Machine-learning estimates, not calculations

compound; case; theory; fixed-charge binding energy (q = -1) [eV]
monoclinic ZrO2; Cr_i-H_i complex; ML-estimated HSE06; 0.52